formula, space group, case, functional, ionization energy [eV]
Cd3ZnS4, P-43m, "(100) surface, from the bulk band edges", ML-r2SCAN+rVV10, 5.80